Calculated results with some random noise added

approximate HSE06 predicts that an Al dopant on a Sn site adjacent to a Ga dopant on a Sn site in cassiterite (stannic oxide) has a binding energy (positive if they attract) (Al_Sn(-1) + Ga_Sn(-1) → Al_Sn–Ga_Sn(-2)) of -0.44 eV.
approximate HSE06 gives a Mg dopant on a Si site adjacent to interstitial H in alpha-quartz silicon dioxide a binding energy (positive if they attract) (Mg_Si(-1) + H_i(+1) → Mg_Si–H_i(0)) of 2.04 eV.
approximate HSE06 predicts that a Sc dopant on a Zr site adjacent to a Si dopant on a Zr site in monoclinic zirconium oxide has a transition level above valence band (0/-1) of 0.6 eV.
approximate HSE06 predicts that a Hf dopant on an Al site adjacent to a Zr dopant on an Al site in aluminium nitride has a binding energy (positive if they attract) (Fermi level at the conduction band's bottom) of 1.32 eV.
approximate HSE06 predicts that a Si dopant on a Sc site adjacent to a Si dopant on a Sc site in C-type scandium(III) oxide has a binding energy (positive if they attract) (Si_Sc(-1) + Si_Sc(+1) → Si_Sc–Si_Sc(0)) of 0.4 eV.
approximate HSE06 gives C on O's site next to Y on Hf's site in HfZrO4 in Pc (an ordered alloy) a binding energy (positive if they attract) (C_O(-2) + Y_Hf(-1) → C_O–Y_Hf(-3)) of -0.9 eV.
approximate HSE06 gives a Ga dopant on a Si site adjacent to a Mg dopant on a Si site in 4H-carborundum in P6$_3$mc, No. 186 a binding energy (positive if they attract) (Ga_Si(-1) + Mg_Si(+1) → Ga_Si–Mg_Si(0)) of 0.62 eV.
approximate r²SCAN gives Au migration by the interstitial mechanism in HfO2 in P21/c (monoclinic, charge -1) (remark: The r2SCAN search in 96 sites also met a path whose top is at only about 1.6 eV) a migration barrier (within the (1 0 0) plane) of 2.1 eV.
approximate HSE06 gives a Ca dopant on an Al site adjacent to a Mg dopant on an Al site in alpha-aluminium oxide in R$\bar{3}$c, No. 167 (remark: the host may rearrange around Ca_Al–Mg_Al(+2)) a binding energy (positive if they attract) (Ca_Al(+1) + Mg_Al(+1) → Ca_Al–Mg_Al(+2)) of 0.86 eV.
approximate r²SCAN gives P migration by the interstitial mechanism in BAs in F-43m (zinc-blende, charge -1) a migration barrier (in all three dimensions) of 1.65 eV.
approximate HSE06 predicts that B on N's site next to Be on B's site in h-BN in P63/mmc (remark: B_N–Be_B(+3) may not be converged; B_N(+1) may not be converged) has a binding energy (positive if they attract) (B_N(+1) + Be_B(0) + 2 h⁺ → B_N–Be_B(+3)) of 5.52 eV.
approximate HSE06 gives Ga on Zn's site next to Sn on Ga's site in InGaZnO4 in P2/m (an ordered alloy) a binding energy (positive if they attract) (Ga_Zn(+1) + Sn_Ga(+1) → Ga_Zn–Sn_Ga(+2)) of -0.54 eV.
approximate HSE06 gives B at a substitutional site adjacent to a Ge vacancy in germanium a binding energy (positive if they attract) (B_Ge(-1) + v_Ge(0) + h⁺ → B_Ge–v_Ge(0)) of -0.06 eV.
approximate HSE06 gives a Cd dopant on an In site adjacent to P on the In site in indium(III) phosphide a binding energy (positive if they attract) (Cd_In(-1) + P_In(0) → Cd_In–P_In(-1)) of -0.24 eV.
approximate r²SCAN gives interstitial H (H$_\text{i}$) diffusion in yttrium oxide fluoride in R$\bar{3}$m, No. 166 (rhombohedral, -1 charge state) a migration barrier (in all three dimensions) of 0.73 eV.
approximate HSE06 gives a vacant In site adjacent to interstitial F in cubic indium sesquioxide (remark: v_In–F_i(0) can rearrange into a lower defect; the host may rearrange around v_In–F_i(0); v_In–F_i can rearrange into a lower defect; F_i can rearrange into a lower defect) a binding energy (positive if they attract) (v_In(0) + F_i(0) → v_In–F_i(0)) of 1.07 eV.
approximate HSE06 gives a N dopant on an O site adjacent to a vacant O site in anatase (titania) (remark: N_O–v_O(+1) is lower with its parts further apart; a level of N_O–v_O may be missing) a binding energy (positive if they attract) (between neutral defects) of 2.13 eV.
approximate HSE06 predicts that a S dopant on an As site adjacent to a Zn dopant on a Ga site in CuAu-I ordered In$_{0.5}$Ga$_{0.5}$As (ordered alloy) has a binding energy (positive if they attract) (between neutral defects) of 1.27 eV.
approximate HSE06 gives a Ge dopant on a Ga site adjacent to a Mg dopant on a Ga site in gallium(III) nitride a binding energy (positive if they attract) (Ge_Ga(+1) + Mg_Ga(-1) → Ge_Ga–Mg_Ga(0)) of 0.49 eV.
approximate HSE06 predicts that N at a substitutional site adjacent to S at a substitutional site in elemental silicon has a binding energy (positive if they attract) (N_Si(0) + S_Si(+1) → N_Si–S_Si(+1)) of 2.32 eV.
approximate HSE06 predicts that Al on Ge's site next to Y on Ge's site in α-quartz GeO2 in P3121 (remark: Al_Ge–Y_Ge can rearrange into a lower defect) has a transition level above valence band (-1/-2) of 3.45 eV.
approximate HSE06 gives a C dopant on an O site adjacent to a Zr dopant on a Ga site in beta-gallia in C2/m, No. 12 (remark: C_O–Zr_Ga(+5) has rearranged away from the named sites; C_O–Zr_Ga(+5) may not be converged) a binding energy (positive if they attract) (C_O(+4) + Zr_Ga(+1) → C_O–Zr_Ga(+5)) of -1.7 eV.
approximate HSE06 predicts that a vacant Ga site in gallium(III) arsenide (remark: v_Ga can rearrange into a lower defect) has a transition level above valence band (-1/-2) of 0.39 eV.
approximate HSE06 predicts that Ni migration by the interstitial mechanism in WS2 in P63/mmc (bulk 2H, charge 0) has a migration barrier (within the (0 0 1) plane) of 1.17 eV.